Approximate values from a learned model for known or invented materials.

I solute in W at 800 K by ML-r²SCAN → free energy of segregation to grain boundaries -2.33 eV